Estimates, from a fitted model

For each compound: ML-estimated lattice thermal conductivity [W/mK]; ML-estimated melting point [K]
Ga₃Pd = 1.77, 740
Ba₀.₀₃₇₆Sr₀.₉₀₂₄Fe₄Sb₁₂.₀₈ = 1.75, 1144
cubic Yb₀.₉₄Os₀.₂₅Fe₃.₇₅Sb₁₂.₀₇ (No. 204) = 1.18, 1149
NbCo₃ = 22.6, 1673
CaPd2S5 = 3.81, 1135
orthorhombic Sr₃OsO₅Cl₂ (No. 63) = 1.76, 1407
ZrNb₂CoRu₄P₂ = 6.5, 1912
CdGa₆Pb₅S₁₅ = 1.04, 1113